Approximate values: calculated results with some random noise added.

Our approximate r2SCAN meta-GGA estimate of the E<sub>m</sub> along [1 0 0] for interstitial Pt (Pt<sub>i</sub>) diffusion in ordered ferroelectric HfZrO<sub>4</sub> (charge state 0) is about 0.6 eV.
The approximate r2SCAN meta-GGA value of the migration barrier for 3D percolation for diffusion of the Be<sub>Al</sub>-V<sub>Al</sub> complex in zincblende AlAs (charge state -4) (remark: The guest and the vacancy have formal charges of one sign, so they may repel, and be kept together only by the definition) is 1.5 eV.
Estimated E<sub>m</sub> in the (0 0 1) plane for Si migration by the interstitial mechanism in SnO (P4/nmm, tetragonal, charge +2) (remark: r2SCAN's barrier changed by +0.76 eV from the smaller supercell to the larger, so it may not be converged in the cell's size; The r2SCAN search in 216 sites also met a path whose top is at only about 1.3 eV) (approximate HSE06 hybrid DFT): about 1.7 eV.
Next is interstitial Si (Si<sub>i</sub>) diffusion in wurtzite ZnO (charge state +4), where approximate r2SCAN meta-GGA puts the E<sub>m</sub> in the (0 0 1) plane at 2.29 eV.
The approximate HSE06 hybrid DFT result for the E<sub>m</sub> along [0 1 0] of N migration by the interstitial mechanism in Ga2O3 (C2/m, β-phase, charge +3) is about 0.60 eV.
Turning to interstitial Mo (Mo<sub>i</sub>) diffusion in zincblende GaAs (charge state 0) (remark: If the spin changes on the way, to 4 unpaired electrons, the barrier in r2SCAN could be as low as 1.26 eV; If the spin changes on the way, to 4 unpaired electrons, the barrier in HSE06 could be as low as 1.27 eV; If the spin changes on the way, to 2 unpaired electrons, the barrier in r2SCAN in the smaller cell could be as low as 1.69 eV), the approximate r2SCAN meta-GGA migration barrier for 3D percolation amounts to about 2.42 eV.
Property: migration barrier for 3D percolation; system: interstitial Co (Co<sub>i</sub>) diffusion in zincblende BN (charge state +1, unpaired electrons: 2); approximate HSE06 hybrid DFT value: about 1.5 eV.
Within the approximate r2SCAN meta-GGA approximation, the migration barrier for 3D percolation for P migration by the vacancy mechanism in ZnTe (F-43m, zinc-blende, on Te's site, paired with a vacancy of Te, charge +1) takes the value about 2.78 eV.
For interstitial B (B<sub>i</sub>) diffusion in hcp Ti, we find the approximate r2SCAN meta-GGA E<sub>m</sub> in the (0 0 1) plane to be 1.1 eV.
Within approximate r2SCAN meta-GGA, the E<sub>m</sub> in the (0 0 1) plane for Ta migration by the interstitial mechanism in MoS2 (P63/mmc, bulk 2H, charge 0, unpaired electrons: 5) (remark: In r2SCAN a form with the displaced host atom further from the guest, or the host further rearranged, lies up to 0.6 eV below the lowest compact form; If the spin changes on the way, to 1 unpaired electrons, the barrier in r2SCAN could be as low as 1.76 eV; If the spin changes on the way, to 3 unpaired electrons, the barrier in r2SCAN could be as low as 1.78 eV) comes to about 2.7 eV.
The approximate HSE06 hybrid DFT functional places the E<sub>m</sub> along [0 0 1] for diffusion of the Ta<sub>Ge</sub>-V<sub>Ge</sub> complex in rutile GeO<sub>2</sub> (charge state -3) at 4.11 eV.
